Learned estimates of DFT results (not simulated directly):

With ML-DFT-HSE06, we obtain for As vacancy in ScAs3Se6 (space group P-6) (remark: further charges may be stable) a transition level above valence band (+1/0) of 0.35 eV.